Estimates for ideal, clean interfaces

{"compound": "P-6m2 MoP(10-10) on I41/a CaMoO4(112)", "method": "surrogate r2SCAN+rVV10", "remark": "this method failed a lab check: work of separation", "work of separation W_sep [J/m2]": 0.5}
{"compound": "VB(010) covered by Ni3C(01-12)", "method": "surrogate r2SCAN+rVV10", "work of separation W_sep [J/m2]": 5.2}
{"compound": "Dy(0001) covered by CuAl2(110)", "method": "surrogate r2SCAN+rVV10", "work of separation W_sep [J/m2]": 2.8}
{"compound": "ZnSb2O6(100) covered by NbAs(001)", "method": "surrogate r2SCAN+rVV10", "remark": "this method failed a lab check: work of separation", "work of separation W_sep [J/m2]": 4.3}
{"compound": "rhombohedral InSe(0001) covered by AlInP2(100) [zincblende (110)]", "method": "surrogate r2SCAN+rVV10", "work of separation W_sep [J/m2]": 0.2}
{"compound": "Cmc21 MoP2(111) on Pmmn Cu3Al(100)", "method": "surrogate r2SCAN+rVV10", "work of separation W_sep [J/m2]": 2.6}
{"compound": "Pnnm PtGe2(101) on Fm-3m ZrN(100)", "method": "surrogate r2SCAN+rVV10", "work of separation W_sep [J/m2]": 2.2}
{"compound": "NaMgF3(010) covered by TiGa3(112)", "method": "surrogate r2SCAN+rVV10", "remark": "this method failed a lab check: work of separation", "work of separation W_sep [J/m2]": 0.8}
{"compound": "VRh3(110) covered by LiTl(100)", "method": "surrogate r2SCAN+rVV10", "work of separation W_sep [J/m2]": 2.8}
{"compound": "Ir(111) bonded to Sc2Si2O7(110)", "method": "surrogate r2SCAN+rVV10", "remark": "this method failed a lab check: a work of adhesion's change between two substrates", "work of separation W_sep [J/m2]": 1}
{"compound": "TiB2(10-12) covered by Pt2Si(112)", "method": "surrogate r2SCAN+rVV10", "work of separation W_sep [J/m2]": 3.6}
{"compound": "PbS(110) covered by GdAlO3(100)", "method": "surrogate r2SCAN+rVV10", "work of separation W_sep [J/m2]": 0.6}